A fitted model's guesses for possibly hypothetical materials (not calculations):

formula	method	remark	dens. [g/cm3]
amorphous Si51B25Fe24 oxynitride with 47% N	ML-r2SCAN+rVV10	a learned potential made the glass	3.00
56.1SrO–28.1Ta2O5–11.5P2O5–4.3B2O3 glass (mol%)	ML-r2SCAN+rVV10	a learned potential made the glass	5.60